# Predictions of a model fitted to DFT

At the ML-DFT (PBEsol) level, monoclinic Zr2Nb4Al3C3 (#15) shows an energy of formation of -0.67 eV/atom.
At the ML-r2SCAN+U level, rhombohedral Os7F16 (11-23) (#148) shows an ionization energy of 6.03 eV.